Surrogate-model predictions

| formula | method | remark | interfacial work of separation [J/m^2] |
|---|---|---|---|
| Fm-3m Cu(111) on I41md NbAs(001) | ML-r²SCAN+rVV10 | - | 3.92 |
| Re(0001) on RuO2(100) (rutile structure) | ML-r²SCAN+rVV10 | this method has passed no lab check, and failed one on pairs that react | 3.71 |
| Fm-3m Ir(110) on a Pm-3m NbRh3(110) substrate | ML-r²SCAN+rVV10 | - | 7.12 |
| NiAl(110)/C-terminated Ti3AlC(001) | ML-r²SCAN+rVV10 | this method has passed no lab check, and failed one on pairs that react | 2.88 |
| F-43m GaAs(110) on a Pnma SrHfO3(001) substrate | ML-r²SCAN+rVV10 | - | 1.35 |
| Fm-3m Pt(110) on a Fm-3m Th(100) substrate | ML-r²SCAN+rVV10 | - | 5.79 |
| CoAl(110)/B-terminated NbB2(0001) | ML-r²SCAN+rVV10 | this method has passed no lab check, and failed one on pairs that react | 4.02 |
| P42/mnm TaO2(100) on I-42d ZnCN2(110) | ML-r²SCAN+rVV10 | this method failed a lab check: work of separation | 0.96 |